Crystal & Symmetry & Method & Total infrared intensity [km/mol] \\
\hline
Mg2VN3 & C2/c & ML-r²SCAN & 9840 \\
Zn7MnIn16O32 & P-43m & ML-PBEsol+U & 18984 \\
Li2Al2S5 & Cmcm & ML-r²SCAN & 3802 \\
sodium periodate & I4_1/a & ML-r²SCAN & 1755 \\
K2CdAs2S7 & C2/c & ML-r²SCAN & 2728 \\
Zn2GaSbO6 & R3 & ML-r²SCAN & 6938 \\
K3Fe2F9 & P6_3/mmc & ML-r2SCAN+U and HSE06 & 2872 \\
BaVO2(SbO4) & P2_1/c & ML-r²SCAN & 7073 \\